Estimates for ideal, clean interfaces

ML-estimated r2SCAN+rVV10 gives rhombohedral HgIn(011̄2)/tetragonal Hf₃Si₂(100) a work of separation W_sep of 2.26 J/m2.
ML-estimated r2SCAN+rVV10 gives Heusler Co₂FeSi(110)/hexagonal K₃As(101̄0) (remark: this method failed a lab check: work of separation) a work of separation W_sep of 1.1 J/m2.
ML-estimated r2SCAN+rVV10 gives WC-type ZrTe(112̄0)/orthorhombic NiGe(001) a work of separation W_sep of 1.64 J/m2.
ML-estimated r2SCAN+rVV10 predicts that L12 ScRh₃(111)/cubic DyH₂(111) has a work of separation W_sep of 2.64 J/m2.
ML-estimated r2SCAN+rVV10 gives the Na(110)/CeO₂(110) interface (remark: this method failed a lab check: a work of adhesion's change between two substrates) a work of separation W_sep of 1.2 J/m2.
ML-estimated r2SCAN+rVV10 gives tetragonal CoSn₂(101)/hexagonal Y₅Ge₃(101̄0) a work of separation W_sep of 2.26 J/m2.
ML-estimated r2SCAN+rVV10 gives cubic TmMg(110)/M'-GdTaO₄(001) (remark: this method failed a lab check: work of separation) a work of separation W_sep of 1.76 J/m2.
ML-estimated r2SCAN+rVV10 predicts that orthorhombic BaAg₂(011)/α-BaCu₂S₂(001) (remark: this method failed a lab check: work of separation) has a work of separation W_sep of 1.51 J/m2.
ML-estimated r2SCAN+rVV10 gives Pmmn TaNi3(010) on I4/mcm Hf2Ge(101) a work of separation W_sep of 4.32 J/m2.
ML-estimated r2SCAN+rVV10 gives Pnnm RuP2(101) on Cmce LaOS(201) a work of separation W_sep of 1.22 J/m2.
ML-estimated r2SCAN+rVV10 gives CsCl-type PrCd(100)/MAX-phase Ti₂AlN(0001) a work of separation W_sep of 2.68 J/m2.
ML-estimated r2SCAN+rVV10 gives D03 LaMg₃(100)/cubic LaSb(100) a work of separation W_sep of 1.19 J/m2.
ML-estimated r2SCAN+rVV10 gives cubic SrTl(111)/cubic LaPt₂(111) a work of separation W_sep of 2.2 J/m2.
ML-estimated r2SCAN+rVV10 predicts that Cmcm Hf3AlN(001) on I41md NbP(001) has a work of separation W_sep of 3.64 J/m2.
ML-estimated r2SCAN+rVV10 predicts that Fm-3m Cu(110) on Fddd Ag2SeO4(001) (remark: this method failed a lab check: work of separation) has a work of separation W_sep of 1.62 J/m2.
ML-estimated r2SCAN+rVV10 predicts that Pnma NiGe(011) on P63/mmc Zr3Al3C5(0001) has a work of separation W_sep of 2.19 J/m2.
ML-estimated r2SCAN+rVV10 predicts that Fm-3m Ag(111) on P-3m1 TiTe2(0001) has a work of separation W_sep of 0.96 J/m2.
ML-estimated r2SCAN+rVV10 predicts that hexagonal NbSi₂(0001)/cubic BaMoO₃(110) has a work of separation W_sep of 1.69 J/m2.
ML-estimated r2SCAN+rVV10 predicts that cubic YH₂(111)/orthorhombic Ag₃PS₄(010) (remark: this method failed a lab check: work of separation) has a work of separation W_sep of 1.72 J/m2.
ML-estimated r2SCAN+rVV10 gives hexagonal Co(101̄0)/α-BaCu₂S₂(100) (remark: this method failed a lab check: work of separation) a work of separation W_sep of 2.4 J/m2.
ML-estimated r2SCAN+rVV10 gives tetragonal NbTe₄(100)/bcc Ta(100) a work of separation W_sep of 2.92 J/m2.
ML-estimated r2SCAN+rVV10 predicts that Fm-3m TiC(100) on Fm-3m HfO2(110) (remark: this method failed a lab check: work of separation) has a work of separation W_sep of 1.24 J/m2.
ML-estimated r2SCAN+rVV10 predicts that tetragonal Zr₅Te₄(110)/cubic HoTl(110) has a work of separation W_sep of 1.32 J/m2.
ML-estimated r2SCAN+rVV10 predicts that Fd-3m LaNi2(111) on R-3m MgAl2Se4(0001) (remark: this method failed a lab check: work of separation) has a work of separation W_sep of 0.63 J/m2.